Machine-learning estimates, not calculations

Within surrogate DFT-HSE06, the Cr(i)-Li(i) associate in beta-Ga2O3 in #12 (remark: shallow levels aren't counted) is found to have an ε(+/2+) − Ev of 3.31 eV.
The Be(i)-Ga(i) associate in wurtzite GaN in #186 was studied in surrogate DFT-HSE06 (remark: shallow levels aren't counted), where its ε(3+/5+) − Ev equals 1.27 eV.
The Ca(Hf)-Fe(Hf) associate in monoclinic HfO2 was studied in ML-estimated DFT-HSE06 (remark: shallow levels aren't counted), where its ε(0/+) − Ev equals 0.54 eV.
The In(Al)-Co(i) associate in alpha-Al2O3 was studied in surrogate DFT-HSE06 (remark: shallow levels aren't counted), where its ε(+/2+) − Ev equals 3.26 eV.
The Lu(Zn)-Ta(Zn) associate in wurtzite ZnO was studied in ML-DFT-HSE06 (remark: shallow levels aren't counted), where its ε(2+/3+) − Ev equals 1.67 eV.
The Mg(Sn)-Be(i) associate in tetragonal rutile SnO2 was studied in ML-DFT-HSE06 (remark: shallow levels aren't counted), where its ε(0/+) − Ev equals 0.35 eV.
Within surrogate DFT-HSE06, the F(C)-S(C) associate in 4H-SiC (remark: shallow levels aren't counted) is found to have an ε(+/2+) − Ev of 2.04 eV.
The Cu(Zn)-Fe(Zn) associate in cubic ZnS was studied in ML-estimated DFT-HSE06 (remark: shallow levels aren't counted), where its ε(-/0) − Ev equals 1.07 eV.
Within ML-estimated DFT-HSE06, the B(Zr)-F(O) associate in monoclinic ZrO2 (remark: shallow levels aren't counted) is found to have an ε(+/2+) − Ev of 0.57 eV.
Within ML-predicted DFT-HSE06, B on Ti's site next to interstitial Fe in anatase TiO2 in I41/amd (remark: shallow levels aren't counted) is found to have an ε(+/2+) − Ev of 1.93 eV.
The Zn(Y)-C(i) associate in bixbyite Y2O3 was studied in ML-estimated DFT-HSE06 (remark: shallow levels aren't counted), where its ε(-/0) − Ev equals 3.3 eV.
N on C's site next to interstitial N in C in Fd-3m was studied in estimated DFT-HSE06 (remark: shallow levels aren't counted), where its ε(-/0) − Ev equals 4.9 eV.
The Re(Mo)-Fe(i) associate in 2H-MoS2 in #194 was studied in ML-predicted DFT-HSE06 (remark: shallow levels aren't counted), where its ε(0/+) − Ev equals 1.33 eV.
Within ML-estimated DFT-HSE06, the Ti(Zr)-Be(i) associate in ZrSiO4 in #141 (remark: shallow levels aren't counted) is found to have an ε(+/2+) − Ev of 2.81 eV.
Within ML-predicted DFT-HSE06, P on Si's site next to Te on N's site in β-Si3N4 in P63/m (remark: shallow levels aren't counted) is found to have an ε(0/2+) − Ev of 2.64 eV.
Within surrogate DFT-HSE06, the Ag(Si)-Ag(Si) associate in Si-I (remark: shallow levels aren't counted) is found to have an ε(-/0) − Ev of 0.68 eV.
Within ML-predicted DFT-HSE06, B on N's site next to Na on B's site in BN in F-43m (remark: shallow levels aren't counted) is found to have an ε(+/2+) − Ev of 0.7 eV.
Mg on In's site next to S on O's site in bixbyite In2O3 in Ia-3 was studied in ML-predicted DFT-HSE06 (remark: shallow levels aren't counted), where its ε(-/+) − Ev equals 2.14 eV.
The K(Si)-F(i) associate in quartz (SiO2) in #154 was studied in ML-DFT-HSE06 (remark: shallow levels aren't counted), where its ε(+/2+) − Ev equals 0.35 eV.
Within ML-predicted DFT-HSE06, the Al(Ge)-La(Ge) associate in alpha-quartz GeO2 in #152 (remark: shallow levels aren't counted) is found to have an ε(0/+) − Ev of 1.39 eV.
As on O's site next to Ta on Ga's site in InGaZnO4 in P2/m (an ordered alloy) was studied in ML-DFT-HSE06 (remark: shallow levels aren't counted), where its ε(5+/7+) − Ev equals 0.41 eV.
Within estimated DFT-HSE06, the Sn(Ca)-Cl(i) associate in cubic CaF2 (remark: shallow levels aren't counted) is found to have an ε(3-/-) − Ev of 8.78 eV.